Properties predicted by machine learning for possibly hypothetical materials (not simulated directly).

compound  functional  remark  static dielectric constant
amorphous In77W15Al8 oxide  ML-DFT-r2SCAN  a learned potential made the glass  17
non-crystalline ZrO$_2$-Y$_2$O$_3$-HfO$_2$ (molar ratio 73.7:11.7:14.5)  ML-DFT-r2SCAN  a learned potential made the glass  23